Approximate values from a learned model for materials that may not exist:

With an ML model of a learned potential, we obtain for germanium-arsenic-antimony-tellurium-selenium glass (10 at.% Ge, 22 at.% As, 22 at.% Sb, 33 at.% Te and 13 at.% Se) a ρ of 5.39 g/cm^3.
With an ML model of a learned potential, we obtain for silicon-arsenic-sulfur glass (7 at.% Si, 52 at.% As and 41 at.% S) a ρ of 3.21 g/cm^3.
Calculations on germanium-arsenic-selenium glass (40 at.% Ge, 9 at.% As and 51 at.% Se) with an ML model of a learned potential yield a ρ of 4.52 g/cm^3.
Calculations on Al₁₇.₁Y₁₃.₃Si₅.₃Ta₂.₃O₆₂ glass with an ML model of a learned potential yield a ρ of 4.13 g/cm^3.